Surrogate-model predictions

* HfO2 (space group Pca21), substitutional C on the O site in the first coordination shell of a single In atom replacing Hf: ML-HSE06 (remark: shallow levels aren't counted) +5/+3 thermodynamic level (from VBM) 2.56 eV
* 4H-SiC (space group P63mc), Sc atom occupying a C site next to an O_i interstitial: ML-estimated HSE06 (remark: shallow levels aren't counted) thermodynamic +2/+1 level above the valence band 0.59 eV
* monoclinic ZrO2 (space group P21/c), Sr substituting for Zr adjacent to the V_Zr defect: ML-predicted HSE06 (remark: shallow levels aren't counted) ε(-2/-4) − E_V 2.2 eV
* HfZrO4 (space group Pc), 1NN complex of the C-on-Hf substitution with one W atom in place of a host Hf atom, an ordered alloy: ML-estimated HSE06 (remark: shallow levels aren't counted) thermodynamic charge transition level (+3/+2) from the valence band 0.62 eV
* Si, substitutional As complexed with the vanadium interstitial: ML-predicted HSE06 (remark: shallow levels aren't counted) (+1/0) CTL above the VBM 0.82 eV
* B1 MgO, Te_O-N_i pair: surrogate HSE06 (remark: shallow levels aren't counted) thermodynamic charge transition level (+4/+3) from the valence band 0.25 eV
* alpha-Al2O3, complex of substitutional Fe on the Al sublattice and substitutional Hf on the Al sublattice: ML-HSE06 (remark: shallow levels aren't counted) location of ε(+1/0) above the valence band edge 3.43 eV